Estimates, from a fitted model

# ML-estimated Debye temperature [kelvin]; ML-estimated thermal conductivity [W/(m K)]; ML-estimated atomic volume [Å^3]
Hf0.05Zr0.95N0.935 is 550 66 12.10
Mg3Bi1.98Te0.02 is 172 1.2 27.8
WInNO$_6$ is 276 2.1 13.77
ZrCu$_2$ intermetallic is 307 22 15.29
GdHO$_2$ (No. 31) is 380 2.8 11.34
Y0.3Sr0.7 is 162 3.9 46.8
lithium iridium oxide LiIrO$_3$ is 431 7.6 9.90
yttrium carbide YC$_6$ is 546 42 10.10
calcium titanium aluminum antimonide CaTiAl$_3$Sb$_5$ is 261 2.4 25.6
SrNiAs$_2$Ru is 240 11 19.03
Al$_5$Pd$_2$ intermetallic is 445 46 15.80
Sc2Si0.01Ru0.99Al3 is 449 10 17.18
Bi$_{14}$Al$_5$Rh$_7$ intermetallic is 148 8 23.3
Nd$_2$Si$_3$S$_6$O$_{27}$ is 455 2.3 12.58
Ti$_3$GeSi$_2$ is 589 11 15.24
palladium carbide PdC$_6$ is 557 56 9.98